Estimates from a network trained on simulations for real and hypothetical materials (not calculations):

amorphous Ge–Sb–S (4 at.% Ge, 37 at.% Sb and 59 at.% S) was studied in ML-r2SCAN meta-GGA (remark: a learned potential made the glass), where its static relative permittivity equals 18.3. Within an ML model of a dielectric-dependent hybrid + SOC, the Ag0.5K0.5TaO3/CaGe0.25Ti0.75O3 interface, strained to YInO3 (001) (remark: this method failed a lab check) is found to have a CBO (CaTi0.75Ge0.25O3 − K0.5Ag0.5TaO3) of 0.06 eV. Within ML-r2SCAN meta-GGA, a (11-22)-oriented surface of Al2C3Nb (P-3m1) is found to have an O adsorption energy (r2SCAN) of -1.29 eV. Within ML-r2SCAN meta-GGA, NbO on AlGaSb2(110) is found to have an interfacial energy σ of -0.43 J m-2.